Approximate values: calculated results with some random noise added.

With the approximate HSE06 hybrid DFT functional, the transition level above valence band (0/-1) for Zr replacing Hf in ferroelectric orthorhombic HfO2 works out to 5.75 eV.
For antisite Zn on the Ga sublattice adjacent to antisite Zn on the Ga sublattice in monoclinic InGaZnO4 (P2/m, ordered alloy structure), approximate PBE0 gives the transition level above valence band (0/-1) as 0.92 eV.
The short answer is that the approximate HSE06 hybrid DFT transition level above valence band (-1/-2) for a N monovacancy adjacent to C replacing N in β-Si3N4 (P6_3/m) is 3.9 eV.
Entry for Y replacing Ge adjacent to N replacing O in hexagonal GeO2 (remark: N_O–Y_Ge can rearrange into a lower defect): approximate HSE06 hybrid DFT transition level above valence band (-1/-2) = about 3.83 eV.
Note on a W monovacancy adjacent to O replacing Se in 2H-WSe2 (P6_3/mmc): transition level above valence band (0/-1) with approximate r2SCAN meta-GGA is about 0.57 eV.
Result for a zinc divacancy in wurtzite ZnO (remark: the host may rearrange around v_Zn–v_Zn(0); the host may rearrange around v_Zn–v_Zn(-1)), approximate PBE0 level, transition level above valence band (0/-1): about 0.9 eV.
The table lists the approximate r2SCAN meta-GGA transition level above valence band (-1/-2) for Zn replacing Ga adjacent to Li replacing Ga in wurtzite GaN as 0.08 eV.
The approximate r2SCAN meta-GGA prediction for the transition level above valence band (+2/0) of Si on Ga's site next to interstitial H in β-Ga2O3 (C2/m) is about 2.83 eV.
In the approximate HSE06 hybrid DFT description of a Zr monovacancy adjacent to Ti replacing Zr in monoclinic ZrO2 (remark: the host may rearrange around Ti_Zr–v_Zr(0); the host may rearrange around Ti_Zr–v_Zr(-2); Ti_Zr–v_Zr can rearrange into a lower defect), the transition level above valence band (0/-2) is about 1.99 eV.
Note that the approximate r2SCAN meta-GGA transition level above valence band (+1/0) for Zn replacing Al adjacent to Ge replacing Al in wurtzite AlN (P6_3mc) is about -0.07 eV.
Next is Nb replacing Zr adjacent to Ge replacing Zr in monoclinic ZrO2, where approximate HSE06 hybrid DFT puts the transition level above valence band (-2/-3) at 4.49 eV.
For Se replacing As adjacent to Se replacing As in zinc-blende GaAs (remark: the host may rearrange around Se_As–Se_As(0); at or just beyond a band edge in HSE06), the approximate HSE06 hybrid DFT transition level above valence band (+2/0) is about 1.16 eV.
For a system consisting of N replacing O adjacent to Mg replacing Hf in orthorhombic HfO2 (Pca2_1) (remark: the host may rearrange around Mg_Hf–N_O(0)), the approximate r2SCAN meta-GGA transition level above valence band (+2/0) is 1.03 eV.
Within the approximate r2SCAN meta-GGA approximation, the transition level above valence band (-2/-3) for an O monovacancy adjacent to F replacing O in corundum (Al2O3) (remark: F_O–v_O(-2) has rearranged away from the named sites; at or just beyond a band edge in HSE06) takes the value 7.27 eV.
The table lists the approximate r2SCAN meta-GGA transition level above valence band (-1/-3) for Ta replacing Hf adjacent to C replacing O in monoclinic ordered Hf0.5Zr0.5O2 (Pc, ordered alloy structure) as about 4.7 eV.
According to approximate r2SCAN meta-GGA, the transition level above valence band (+2/0) for a H interstitial defect adjacent to P replacing Si in 4H-SiC (P6_3mc) equals 0.61 eV.
The predicted transition level above valence band (+1/-1) for a Na interstitial defect adjacent to Ge replacing Si in α-quartz SiO2 (remark: the host may rearrange around Ge_Si–Na_i(-1)), using approximate r2SCAN meta-GGA, is 4.36 eV.
